## ML BiOBr in contact with Re(0001)
ML-r2SCAN+rVV10 results
unrelaxed W$_{sep}$: 0.57 J/m²

## monoclinic P$_{4}$O$_{7}$ (P2$_{1}$/c, #14)
ML-hybrid DFT (HSE06) results
predicted bandgap: 5.30 eV

## GaAs0.3125Sb0.6875/Al0.875Ga0.125Sb on In0.375Al0.625As(001)
ML-HSE06 + spin-orbit coupling results
remark: this method failed a lab check
E$_{c}$(second layer) - E$_{c}$(first layer): 0.08 eV

## trigonal Zr$_{3}$B$_{2}$CS$_{2}$ (P3m1, #156)
ML-hybrid DFT (HSE06) results
predicted bandgap: 0.00 eV

## Ta$_{2}$GaC(0001)/Sb$_{2}$Te$_{3}$(0001) stack
ML-r2SCAN+rVV10 with HSE06 band edges results
remark: this method failed a lab check
n-type Schottky barrier height: -0.26 eV

## amorphous Te$_{55}$Se$_{24}$As$_{21}$
ML-r2SCAN+rVV10 results
remark: a learned potential made the glass
formation energy per atom: 0.08 eV/atom

## monoclinic CsNaUBr$_{4}$F$_{2}$ (C2/m, #12)
ML-hybrid DFT (HSE06) results
predicted bandgap: 3.36 eV

## Mg3La on GaN(10-10)
ML-DFT (r2SCAN) results
interfacial energy: -0.33 J/m²

## film of BiTi on amorphous Al$_{2}$O$_{3}$
ML-DFT (r2SCAN) results
remark: a learned potential made the glass
rigid work of separation: 0.50 J/m²

## amorphous Si$_{0.87}$Al$_{0.13}$O$_{1.69}$N$_{0.17}$
ML-r2SCAN with HSE06's shift results
remark: a learned potential made the glass; this method failed a lab check
predicted optical band gap (Tauc): 6.52 eV

## solid solution of zinc in molybdenum at a temperature of 700 K
ML-DFT (r2SCAN) results
free energy of solute segregation to grain boundaries: -0.54 eV

## trigonal MoAu$_{2}$B$_{4}$ (P-3m1, #164)
ML-DFT (r2SCAN) results
plasma energy ħω_p: 4.54 eV

## monoclinic Zr$_{23}$O$_{4}$N$_{28}$ (C2/m, #12)
ML-hybrid DFT (HSE06) results
predicted bandgap: 1.75 eV

## YIn$_{3}$ contact to Ga$_{2}$AsSb(110)
ML-r2SCAN with HSE06 band edges results
remark: this method failed a lab check
n-type Schottky barrier height: 0.04 eV

## tetragonal HfSnSe$_{4}$ (I-4m2, #119)
ML-DFT (r2SCAN) results
optical permittivity ε$_{opt}$: 9.5

## amorphous Si41Mg35Al13Ta11 oxide
ML-DFT (r2SCAN) results
remark: a learned potential made the glass
formation energy per atom: -2.96 eV/atom

## amorphous B52Si31Zn13P4 oxide
ML-r2SCAN+rVV10 results
remark: a learned potential made the glass
Young's modulus E: 40.5 GPa

## amorphous Ti$_{0.85}$Hf$_{0.15}$O$_{1.36}$N$_{0.43}$
ML-DFT (r2SCAN) results
remark: a learned potential made the glass
static dielectric constant: 32.5

## orthorhombic RaAgAsO$_{4}$ (Cmcm, #63)
ML-DFT (r2SCAN) results
remark: without LO-TO splitting
ω$_{max}$(Γ): 826 1/cm

## monoclinic Ag$_{2}$Al$_{2}$SeS$_{3}$ (C2, #5), Ag monovacancy, at the chemical potential limit most favorable to the defect
ML-r2SCAN with HSE06 band edges results
remark: further charges may be stable
formation energy with the Fermi level at midgap: 0.03 eV

## Zn(0001) on top of baddeleyite-structured HfO$_{2}$(−111)
ML-r2SCAN+rVV10 with HSE06 band edges results
n-type Schottky barrier height: 1.61 eV

## CaTe2 (I4/mcm), Ca vacancy
ML-r2SCAN+rVV10 with HSE06 band edges results
remark: further charges may be stable
(-/0) acceptor level above the valence band: 0.01 eV

## Rb2ZnF4 (Cmce), (001) surface, from the bulk band edges
ML-DFT (r2SCAN) results
VBM depth below vacuum: 6.81 eV

## trigonal GeO$_{2}$(10-11) with a Ca$_{4}$Sb$_{2}$O(001) overlayer
ML-r2SCAN+rVV10 results
remark: this method failed a lab check
work of separation: 1.67 J/m²